Within ML-r2SCAN, Gd4Zn5Ga3Ge7 (Pnnm) is found to have an estimated band-gap energy of 0.00 eV.